Estimates, from a fitted model

ML-estimated modulus of elasticity [GPa]
V1.83Mo1.17Si, 330
IrZrWC3, 380
Si0.35Ge0.65C1.017B0.015, 371
In0.76Fe0.24Sb, 56
ZrCd2, 110
Mn0.31Rh3.69, 353
Ba2YNbS6, 77
Eu2ZrSc2GeO10, 182